Machine-learning estimates for possibly hypothetical materials

We ran ML-r2SCAN meta-GGA on a HgZn₂Se₃(010) slab (Cmc2₁, orthorhombic) and found that its E_vac − E_VBM is 5.8 eV. We ran ML-r2SCAN meta-GGA on Ca₃LaGaSb₄ (Immm, orthorhombic) and found that its bulk elastic modulus is 44 GPa. When SiCuFe₂ (I4/mmm, tetragonal) is calculated with ML-r2SCAN meta-GGA, the G is 70 GPa. When amorphous Zr58Co42 oxide is calculated with ML-r2SCAN meta-GGA (remark: a learned potential made the glass), the zero-frequency dielectric constant is 21. When a neutral vacant Au site in Cu₄Au₃Al₄ (I4/mmm, tetragonal) (Au-rich conditions) is calculated with ML-r2SCAN meta-GGA, the E_f is 0.7 eV. When Na₃Gd₂(BO₃)₃ (Amm2, orthorhombic) is calculated with ML-r2SCAN meta-GGA, the mh is 3.0 m₀. When hexagonal BeO(11-20)/triclinic HfZrO₄(001) [baddeleyite (001)] is calculated with ML-r²SCAN+rVV10 with HSE06 band edges, the valence-band edge of BeO above that of HfZrO₄ is -0.5 eV. When a-Ta₇Si₅₂H₄₁ (at.%, ρ = 2.097 g/cm³) is calculated with ML-r²SCAN+rVV10 (remark: a learned potential made the glass), the per-atom formation energy is 0.1 eV per atom. When Ho₅Ir₂Bi (I4/mcm, tetragonal) is calculated with ML-r2SCAN meta-GGA, the G is 24 GPa. When TiPd₃F₁₆ (Cmce, orthorhombic) is calculated with ML-r²SCAN+rVV10, the ΔEf is -1.9 eV per atom. We ran ML-r²SCAN+rVV10 with HSE06 band edges on Zn(0001) on In2O3(11−20) (corundum structure) and found that its n-type barrier height is -0.6 eV. When Ni4Ti3O10 (Fmm2) is calculated with ML-r2SCAN meta-GGA, the static dielectric constant κ is 24.